Estimated by a model fitted to DFT

[surrogate HSE] 4H-silicon carbide in #186, (Mg_{Si}–Au_{C}) defect complex (remark: shallow levels aren't counted): acceptor level (0/1-) above E_v = 1.25 eV
[ML-predicted HSE] monoclinic zirconia in #14, (Cr_{i}–Sc_{Zr}) defect complex (remark: shallow levels aren't counted): double acceptor level (1-/2-) above E_v = 5.01 eV
[surrogate HSE] monoclinic gallium oxide, (Ta_{Ga}–Fe_{Ga}) defect complex (remark: shallow levels aren't counted): donor level (1+/0) above E_v = 3.69 eV
[surrogate HSE] zircon-type hafnium silicate, (Cu_{i}–Ti_{Hf}) defect complex (remark: shallow levels aren't counted): triple donor level (3+/2+) above E_v = 0.53 eV
[ML-estimated HSE] zinc-blende SiGe in F-43m, Ag on Ge's site next to N on Ge's site, an ordered alloy (remark: shallow levels aren't counted): acceptor level (0/1-) above E_v = 0.55 eV
[surrogate HSE] m-hafnium oxide, (Ti_{Hf}–Cu_{Hf}) defect complex (remark: shallow levels aren't counted): donor level (1+/0) above E_v = 0.54 eV
[surrogate HSE] wurtzite BeO in P63mc, Ba on Be's site next to interstitial Cu (remark: shallow levels aren't counted): double donor level (2+/1+) above E_v = 2.96 eV
[ML-estimated HSE] tetragonal rutile tin dioxide, vanadium in an interstitial position adjacent to a substitutional Re impurity at the Sn site (remark: shallow levels aren't counted): triple donor level (3+/2+) above E_v = 1.72 eV
[ML-estimated HSE] beta-silicon nitride, vanadium in an interstitial position adjacent to a substitutional Mn impurity at the Si site (remark: shallow levels aren't counted): double donor level (2+/1+) above E_v = 0.56 eV
[ML-predicted HSE] diamond cubic Si in Fd-3m, As on Si's site next to interstitial Fe (remark: shallow levels aren't counted): double donor level (2+/1+) above E_v = 0.29 eV
[ML-HSE] cubic CeO2, complex formed by an Ag dopant on a Ce site and a Se dopant on an O site (remark: shallow levels aren't counted): transition level (3+/1+) above E_v = 1.32 eV
[ML-estimated HSE] argutite (germanium dioxide), (Mg_{Ge}–Fe_{Ge}) defect complex (remark: shallow levels aren't counted): acceptor level (0/1-) above E_v = 1.08 eV
[surrogate HSE] theta-Al2O3 in C2/m, Ga on Al's site next to In on Al's site (remark: shallow levels aren't counted): donor level (1+/0) above E_v = 0.04 eV
[ML-predicted HSE] zinc-blende gallium arsenide in #216, (Ta_{Ga}–Si_{As}) defect complex (remark: shallow levels aren't counted): acceptor level (0/1-) above E_v = 1.31 eV
[estimated HSE] bixbyite indium oxide in #206, (Li_{In}–Al_{In}) defect complex (remark: shallow levels aren't counted): acceptor level (0/1-) above E_v = 1.1 eV
[surrogate HSE] low quartz (silica), (V_{Si}–Te_{O}) defect complex (remark: shallow levels aren't counted): donor level (1+/0) above E_v = 2.65 eV
[estimated HSE] B1 magnesium oxide, (Fe_{i}–B_{Mg}) defect complex (remark: shallow levels aren't counted): triple donor level (3+/2+) above E_v = 2.56 eV